Estimated by a model fitted to DFT

Formula; System; Theory; Result
alpha-GaN; K_i–Cd_Ga center; surrogate HSE; binding energy (positive if they attract) (Cd_Ga(0) + K_i(+1) → Cd_Ga–K_i(+1)) 0.23 eV
corundum (Al2O3); Li_Al–Fe_Al center; ML-estimated HSE; binding energy (positive if they attract) (Fe_Al(0) + Li_Al(-2) → Fe_Al–Li_Al(-2)) 0.26 eV